Rough figures, taken from calculations and perturbed at random.

We consider the Al(S) alloy at 600 K, for which the approximate DFT-r2SCAN Gibbs energy of GB segregation is -1.0 eV.
The value we adopt for the approximate DFT-r2SCAN migration barrier in all three dimensions of diffusion of interstitial helium in 3C-SiC (F-43m, no. 216, neutral charge state) is about 1.2 eV.
We consider Be(0001) on Sc-ended ScB2(0001) (aluminium diboride structure), for which the approximate r2SCAN+rVV10 separation work is about 3.4 J/m2.
System: sulfur at the oxygen position paired with fluorine at the oxygen position in ZnO; functional: approximate DFT-HSE06; binding energy of the complex for neutral pair from neutral constituents (energy released on pairing): about -0.67 eV.
Checked the approximate DFT-r2SCAN unrelaxed work of separation for Ta3Ni on amorphous ZrO2 (remark: a learned potential made the glass) and got 4.06 J/m2.
With exchange and correlation described by approximate DFT-r2SCAN, the energy relative to the main interface site (As site, third atomic layer of In0.5Ga0.5As) for the In0.5Al0.5As/In0.5Ga0.5As(001) heterojunction with an interfacial P_As defect (incorporated dose: 1.44x10^14 at/cm2) is 0.04 eV.
Note on migration of the Mg_{La}–V_{La} pair in hexagonal La2O3 (P-3m1, no. 164, 4- charge state) (remark: The guest and the vacancy have formal charges of one sign, so they may repel, and be kept together only by the definition): 3D migration energy Em (upper bound) with approximate DFT-r2SCAN is 1.39 eV.
The relative energy of the most stable configuration found at 4.52 Å separation (q = -1, closest pair set to zero) that approximate DFT-r2SCAN assigns to the gallium–vacancy pair in Si is about 0.8 eV.
Approximate DFT-HSE06 puts the energy for Ga-site substitution in the Al0.5Ga0.5As interior with respect to the main interfacial site for interfacial Sn occupying Al or Ga lattice sites in the Al0.5Ga0.5As/GaAs(001) heterostructure (incorporated dose: 1.56x10^14 at/cm2) at about -0.1 eV.
What does approximate DFT-HSE06 give for the (0/2−) level relative to the valence band maximum of hydrogen in an interstitial position paired with oxygen at the fluorine position in cubic CaF2 (Fm-3m, no. 225)? about 7.9 eV.
Our approximate r2SCAN+rVV10 with HSE06 band edges estimate of the barrier height for holes going from the film to the substrate for trigonal Si3N4(10-10) grown on GaAs(110) is -1.69 eV.
[approximate DFT-r2SCAN] The 3D migration energy Em (upper bound) for migration of the Mg_{Zn}–V_{Zn} pair in ZnO (2- charge state) is about 1.22 eV.
For Al on B's site next to O on N's site in h-BN (P63/mmc), the binding energy of the complex for neutral pair from neutral constituents (energy released on pairing) expected from approximate DFT-HSE06 is about 2.32 eV.
For the barrier height for electrons going from the substrate to the film of InP(100) grown on BaTe3(001), approximate r2SCAN+rVV10 with HSE06 band edges yields 0.0 eV.
Q: What is the approximate DFT-HSE06 metastable (+/0) level's depth below the conduction band minimum for O on P's site next to O on P's site in zinc-blende InP (F-43m)? A: 0.33 eV.
Note on the β-Ga2O3/β-(InxGa1−x)2O3 (x = 0.125) heterojunction on β-Ga2O3(−201): barrier height for electrons going from the first layer to the second layer with approximate dielectric-dependent hybrid+SOC is -0.2 eV.
Property: binding energy of the complex for neutral pair from neutral constituents (energy released on pairing); system: titanium at the molybdenum position paired with phosphorus at the sulfur position in molybdenite (MoS2) (P6_3/mmc, no. 194); approximate DFT-HSE06 value: about 0.0 eV.
